Predictions of a model fitted to DFT for possibly hypothetical materials (not calculations):

ML-r²SCAN+rVV10 and r²SCAN run on tetragonal barium calcium telluride BaCa4Te5 (space group I4/mmm, #139) finished: total infrared intensity = 2612 km/mol
ML-r2SCAN run on triclinic lithium molybdenum sulfide Li2Mo3S4 (space group P1, #1) finished: total infrared intensity = 2175 km/mol
ML-r2SCAN run on monoclinic scandium gallium tungsten oxide ScGaWO6 (space group P2_1, #4) finished: total infrared intensity = 11601 km/mol
ML-r2SCAN run on K3CO2 (space group P2/m) finished: total infrared intensity = 2624 km/mol
ML-r²SCAN+rVV10 and r²SCAN run on monoclinic zinc beryllium sulfide Zn4Be13S16 (space group C2, #5) finished: total infrared intensity = 13762 km/mol
ML-r2SCAN run on La6Mg4VHgO16 (space group C2/m) finished: total infrared intensity = 24563 km/mol
ML-r²SCAN+U and HSE06 run on trigonal radium calcium oxide RaCaO2 (space group P3_121, #152) finished: total infrared intensity = 2462 km/mol
ML-r²SCAN and PBEsol+U run on monoclinic MnAc2Se2S2 (space group Cm, #8) finished: total infrared intensity = 2564 km/mol
ML-r²SCAN+rVV10 and r²SCAN run on tetragonal thallium tin chloride TlSn2Cl5 (space group I4/mcm, #140) finished: total infrared intensity = 2254 km/mol
ML-r2SCAN run on monoclinic aluminum sodium tungsten oxide AlNaW2O8 (space group C2/m, #12) finished: total infrared intensity = 8318 km/mol
ML-r2SCAN run on rhombohedral BeAl2Se3S (space group R-3, #148) finished: total infrared intensity = 3298 km/mol
ML-r2SCAN run on orthorhombic strontium zinc titanium oxide Sr2ZnTiO5 (space group Cmc2_1, #36) finished: total infrared intensity = 8292 km/mol
ML-r²SCAN+rVV10 and r²SCAN run on triclinic ZnNaGaTe3S (space group P1, #1) finished: total infrared intensity = 1459 km/mol
ML-r2SCAN run on rhombohedral BaCdNF (space group R3m, #160) finished: total infrared intensity = 2245 km/mol
ML-r2SCAN run on Bi4Zr3O12 (space group P1) finished: total infrared intensity = 25360 km/mol
ML-r²SCAN+rVV10 and r²SCAN run on CaLaAsTe (space group R3m) finished: total infrared intensity = 1555 km/mol
ML-r²SCAN+U+rVV10 and HSE06 run on monoclinic gallium iron fluoride GaFeF7 (space group C2/c, #15) finished: total infrared intensity = 3143 km/mol
ML-r²SCAN and HSE06 run on orthorhombic magnesium ruthenium platinum oxide Mg2RuPtO7 (space group P2_12_12_1, #19) finished: total infrared intensity = 11338 km/mol
ML-r2SCAN run on BaZnBe2(BO3)2Br2 (space group P-3) finished: total infrared intensity = 10529 km/mol
ML-r²SCAN and HSE06 run on SrRuF5 (space group C2/c) finished: total infrared intensity = 2149 km/mol
ML-r2SCAN run on orthorhombic Ni2Au3N3O2 (space group Ccce, #68) finished: total infrared intensity = 3182 km/mol
ML-r2SCAN run on Sc3AsO6 (space group Cmc21) finished: total infrared intensity = 10163 km/mol
ML-r2SCAN run on monoclinic barium hafnium rhenium nitride Ba2HfReN5 (space group P2_1/m, #11) finished: total infrared intensity = 11998 km/mol
ML-r2SCAN run on orthorhombic intermetallic Rb3ZnSn4 (space group Pmmn, #59) finished: total infrared intensity = 391 km/mol